Properties predicted by machine learning for possibly hypothetical materials (not calculations)

Within ML-HSE, Ba8Mg4Sb3AsN4 (Fmmm) is found to have a sub-bandgap reflectance of 0.231.
orthorhombic Ca₂Ta₂O₇ (calcium pyrotantalate) (Cmc2₁) was studied in ML-r²SCAN, where its sub-bandgap reflectance equals 0.116.
Within ML-r2SCAN and r2SCAN+rVV10, trigonal ReRuS₄ (P-3m1) is found to have a sub-bandgap reflectance of 0.335.
La4Al6O15 (C2/c) was studied in ML-HSE, where its sub-bandgap reflectance equals 0.079.